Approximate values from a learned model.

ML-r2SCAN meta-GGA run on La6YGa2 [C2/m] finished: elastic modulus c33 = 52 GPa
ML-r2SCAN meta-GGA run on Pt2TiSn [P4/mmm] finished: elastic modulus c33 = 236 GPa
ML-r2SCAN meta-GGA run on V5Au4Ga [P4/mmm] finished: elastic modulus c33 = 202 GPa
ML-r2SCAN meta-GGA run on Zr3AuNiPtAl3 [P-6] finished: elastic modulus c33 = 196 GPa